Crystal  Space group  Theory  Remark  Result
tetragonal InGaP2(112) [zincblende (110)]/orthorhombic IrSi(010) stack  -  ML-r2SCAN+rVV10  this method failed a lab check  work of separation 2.1 J/m²
Na2RhH2  I4/mmm  ML-DFT-PBEsol  -  predicted energy band gap 0.0 eV
KNbO3/PbZrO3 on PbTiO3(001)  -  an ML model of a dielectric-dependent hybrid+SOC  this method failed a lab check  valence-band edge of KNbO3 above that of PbZrO3 -0.9 eV
Ru3Si2N2  Immm  ML-DFT-r2SCAN  -  shear modulus μ 120 GPa
C4H6N2O4Se  P-1  ML-DFT-HSE06  -  predicted energy band gap 4.3 eV
Ce8ZrNb2F  P-6m2  ML-DFT-HSE06  -  predicted energy band gap 0.0 eV
Ir(111)/β-YF3-type YF3(111) stack  -  ML-r2SCAN+rVV10  this method failed a lab check  work of separation 0.6 J/m²
GaAs0.125P0.875/In0.25Al0.25Ga0.5As0.0625P0.9375 heterojunction, (110) orientation, at the in-plane lattice constant of AlAs  -  ML-HSE06+SOC  this method failed a lab check  conduction-band edge of In0.25Al0.25Ga0.5As0.0625P0.9375 above that of GaAs0.125P0.875 0.1 eV
HgAl2S4  Pc  ML-DD-r2SCANH with spin-orbit coupling  -  predicted energy band gap 3.7 eV
Li3I2Br(100) surface  Cmc2_1  ML-r2SCAN+rVV10  -  surface energy 0.2 J/m²
CaRaSe2  Pmc21  ML-r2SCAN and r2SCAN+rVV10  -  static dielectric constant ε_0 11
rock-salt NdTe(100)/cubic Ge(111) stack  -  ML-r2SCAN+rVV10  this method failed a lab check  work of separation 1.5 J/m²